La2Ga10AgAu3 (F222) was studied in ML-DFT-r2SCAN, where its energy of formation equals -0.43 eV/atom.